Estimates, from a fitted model

ML-estimated volume per atom [Å³ per atom]:
K₃AgSb₄Se₈: 29.7
CuCO6N2K7Cl: 19.28
orthorhombic Ba₃Er₂(SbS₄)₄ (Pbcn): 25.6
NaGaMo2O8: 14.33
RbZrAgSe3: 26.6
triclinic ZnH₆C₃N₄Cl₂ (P-1): 12.44
Fe₀.₆₆Mg₀.₃₄O: 9.88
Tl₂NiC₄O₄: 18.11